Task: estimate the ML-r2SCAN result for Sr₂Mg(CO₃)₃ (C222₁).
Answer: average volume per atom 11.9 Å^3/atom